The neutral gallium vacancy in Ga2Fe5B2 (space group Cmce) (μ_Ga at the Ga-rich limit) was studied in ML-r2SCAN meta-GGA, where its E_form equals 1.52 eV.
Within ML-r2SCAN meta-GGA, a neutral O vacancy in K3MnIr4O12 (space group P1) (O-rich) is found to have an E_form of 2.24 eV.
The neutral oxygen vacancy in NiGeO3 (space group R-3) (μ_O at the O-rich limit) was studied in ML-r2SCAN+U, where its E_form equals 5.02 eV.
A neutral Sr vacancy in Sr3Cu2Zn9 (space group Immm) (Sr-rich) was studied in ML-r2SCAN meta-GGA, where its E_form equals 2.24 eV.
Within ML-HSE06 hybrid DFT, a neutral O vacancy in C16H14ClNO4 (space group P-1) (O-rich) is found to have an E_form of 1.80 eV.
Within ML-r2SCAN meta-GGA, the neutral holmium vacancy in Ga9Pt2Ho3 (space group I4/mmm) (μ_Ho at the Ho-rich limit) is found to have an E_form of 3.22 eV.
Within ML-r2SCAN meta-GGA, the neutral germanium vacancy in copper germanium telluride (space group Imm2) (μ_Ge at the Ge-rich limit) is found to have an E_form of 0.91 eV.
The neutral tungsten vacancy in WTi4N3 (space group P2/c) (μ_W at the W-rich limit) was studied in ML-r2SCAN meta-GGA, where its E_form equals 1.04 eV.
The neutral boron vacancy in Mo5B3 (space group I4/mcm) (μ_B at the B-rich limit) was studied in ML-r2SCAN meta-GGA, where its E_form equals 1.74 eV.
The neutral silver vacancy in AgNaTe2 (space group P2_1/c) (μ_Ag at the Ag-rich limit) was studied in ML-r2SCAN+rVV10, where its E_form equals 0.44 eV.
The neutral praseodymium vacancy in Co4ThPr (space group Pmmm) (μ_Pr at the Pr-rich limit) was studied in ML-r2SCAN meta-GGA, where its E_form equals 2.90 eV.
The neutral scandium vacancy in scandium monoselenide (space group Fm-3m) (μ_Sc at the Sc-rich limit) was studied in ML-r2SCAN meta-GGA, where its E_form equals -0.01 eV.
The neutral holmium vacancy in Cd4Sc3Ho3Sr8As12 (space group P31m) (μ_Ho at the Ho-rich limit) was studied in ML-r2SCAN meta-GGA, where its E_form equals 3.31 eV.
Within ML-r2SCAN meta-GGA, the neutral selenium vacancy in dysprosium(III) selenide (space group Fddd) (μ_Se at the Se-rich limit) is found to have an E_form of 4.51 eV.
The neutral copper vacancy in Cu10Ga3Sc2Ge5Te15P5 (space group P2_1/c) (μ_Cu at the Cu-rich limit) was studied in ML-r2SCAN meta-GGA, where its E_form equals 0.25 eV.
Within ML-r2SCAN+rVV10, the neutral oxygen vacancy in C4H2CuN2O2 (space group C2/c) (μ_O at the O-rich limit) is found to have an E_form of 2.93 eV.